Surrogate-model predictions

crystal; functional; W_sep [J/m^2]
Pt2Ge(10-10) (P-62m) grown on YSb(100) (Fm-3m); ML-predicted r2SCAN+rVV10; 2
SrHfO3(001) (Pnma) grown on CaF2(111) (Fm-3m); ML-predicted r2SCAN+rVV10; 1.05
KAlF4(001) (P4/mbm) grown on Cs2PtC2(11-20) (P-3m1); ML-predicted r2SCAN+rVV10; 0.46
Pca21 HfO2(100) on I23 Bi12SiO20(100); ML-predicted r2SCAN+rVV10; 1.66